Estimates, from a fitted model

# ML-estimated band gap E_g [electron volts]; ML-estimated thermal conductivity [W/(m K)]; ML-estimated bulk modulus K [GPa]; ML-estimated enthalpy of formation from the elements [eV/atom]
LiGa0.87In0.13Te2: 2.0 3.18 30.5 -0.71
MgCdGeSe4: 2.3 1.19 38.8 -0.77
Na0.95Tl0.05PSe2: 2.0 1.08 21.3 -0.58
Sc1.98Cr0.02Te3: 0.50 1.64 42.6 -1.39
EuHgGeTe4: 1.2 0.57 27.7 -0.66
TeBr2: 1.9 0.97 13.2 -0.32
CsYCdO3: 3.8 1.84 80 -2.44
RbLaZn2Cl2O3: 5.0 1.57 37.0 -2.42
HfS0.67Se1.33: 1.4 5.0 37.2 -1.59
Na0.19Li0.81InSe2: 2.6 2.40 34.1 -0.97
TlBi0.55Sb0.45Se2: 0.22 0.62 39.3 -0.34
Ag2Sn(AsS3)2: 1.8 0.54 29.5 -0.27
PrTaO4: 4.4 2.54 156 -3.52
LiBiSeO3: 3.0 1.22 45.5 -1.33
Cs3BAs2: 1.9 0.86 13.7 -0.47
LiZnIn5Se9: 1.8 2.08 35.8 -0.75
CaZrO0.35S2.65: 2.3 1.60 78 -2.22
Li8Sn0.97Mg0.03O6 (R-3): 5.6 5.1 88 -2.13
La10S1.4Se12.6O: 2.2 1.15 67 -2.43
Sr2Fe4BO5: 1.3 2.42 103 -1.97
Mn0.7Zn0.3SiN2: 3.7 7.8 191 -1.02
Na2PdO2: 1.7 4.22 72 -1.30
Cd3Mo2O8Rb2: 2.7 2.02 50 -1.77
BaMo0.85W0.15O4: 4.3 3.07 57 -2.69